Surrogate-model predictions (not calculations):

With ML-DFT (r2SCAN), we obtain for orthorhombic Li₂Zn₂AsPd₃₀ (Immm, No. 71) a total DOS at the Fermi energy calculated with SOC of 1.07 per eV per atom.